Estimates, from a fitted model

For each compound: ML-estimated unit-cell parameter a [ångströms]; ML-estimated bulk modulus [GPa]; ML-estimated highest optical phonon frequency [cm⁻¹]; ML-estimated enthalpy of formation [eV per atom]; ML-estimated volume per atom [Å³]
LiMgSbAu (F-43m): 6.52 63 270 -0.50 18.6
Ga2Au5Br21 (P4_12_12): 9.91 10.3 308 -0.42 33
Yb2CaRb16 (R3m): 9.05 3.44 142 0.00 78
Pt0.9504Fe0.0396Pd0.08Se2 (P-3m1): 3.765 52 237 -0.35 20
CrSi0.9Sn0.1Se3 (R-3): 6.94 42.7 531 -0.62 22
ordered CrTe0.5S0.5 (P6_3/mmc): 3.814 69 331 -0.55 18.0
Ta6Tl2BaCl18 (R-3): 10.08 29.2 381 -1.53 24
Sr0.45Ca0.55PPd3 (I41md): 8.75 112 341 -0.85 17.2
RbNbSe3 (P3_121): 7.38 24.6 287 -1.08 29
K2Fe12P7 (P-6): 8.59 118 440 -0.44 13.5
YbSi2Pt2 (I4/mmm): 4.147 159 411 -1.01 16.8
KCa4In2 (I4/mcm): 10.45 24.8 207 -0.38 36
Ta6Ni16C7 (Fm-3m): 7.41 236 657 -0.32 10.9
SrScGe4N7 (P63mc): 6.098 158 901 -0.71 12.5
YbPd4Al8Si (P4/mmm): 7.87 121 412 -0.70 16.1
K0.096Fe0.1Tb3Ga1.504S7 (P6_3): 10.43 70 396 -1.84 22
Zn0.86Cd2.14P2 (P4_2/nmc): 6.46 66 315 -0.26 22
NdMgPO (P4/nmm): 4.078 93 450 -2.32 18.3
Hf4Fe3 (P6_3/m): 8.57 139 256 -0.25 17.0
Li2MgRh (Fm-3m): 6.029 55 426 -0.22 14.8
Pd6Sr(ClF6)2 (P-6): 9.00 60 553 -1.78 15.3
Cs3Mn2Cl7 (I4/mmm): 5.457 20.1 264 -2.01 30
La3Ni2C2N3 (I4/mmm): 3.787 126 1178 -0.92 15.2
Sr3Ir0.8Co1.2O6 (R-3c): 9.87 128 641 -2.28 13.5
Tm2O2S0.3Se0.7 (P-3m1): 4.209 121 519 -3.55 16.4
Ho2Ga12Ni (P4/nbm): 6.67 82 265 -0.38 17.9
In12LaOs4 (Im-3): 9.47 95 217 -0.16 22
Nb0.9Hf0.1As (I4_1md): 3.990 171 288 -0.77 17.5
RbSb(PbO3)3 (P-6c2): 7.90 65 743 -1.24 16.7
Cs0.9Tl0.1YSe2O6 (Pa-3): 8.87 30.4 863 -1.97 18.0
KYSe2 (R-3m): 4.179 39.5 198 -2.02 29
Ca5Ni6Ge6 (Im-3m): 5.315 76 266 -0.56 18.6